ML-HSE gives Zn4InAg3Ir4 (I4) a predicted bandgap energy of 0.0 eV. ML-r²SCAN+rVV10 with HSE06 band edges predicts that CuZn (110) on MgWO4 (010) (wolframite structure) has a barrier height ΦBn of 1.0 eV. ML-r²SCAN+rVV10 predicts that amorphous Al50Co30Nb20 oxide (remark: a learned potential made the glass) has a tensile modulus of 123 GPa. ML-r²SCAN gives LaNiB4 (I4/mmm, #139) a resistivity ρ at 300 K of 39 μΩ-cm.